Estimates, from a fitted model

# ML-estimated average atomic volume [Å³]; ML-estimated rigidity modulus [gigapascals]
PdK2Sb | 31 9.5
Li2SiCoS4 | 19.1 21.1
V6Cr2Li5O24 | 12.8 24.8
Ti4Ca5Li6Si3O22 | 11.1 64
MgEuLiGeSb3 | 27 21.7
InC8SbO8 | 15.6 9.4
NaSe3Ir | 22 20.5
CsH2SF2 | 18.6 5.3
Zn2Co3H29N7O7F7 | 8.3 17.6
MnPbCO3F2 | 12.7 29.6
Ni0.6Cu0.4Cl2 | 21 11.5
Tl3.94Cs0.06O3 | 21 10.8
Ba6FeMgLi2N6 | 21 21.5
ScAuIn | 20 44.6
Cmcm K2GeNi | 31 8.5
KGe2Ag4 | 21 19.4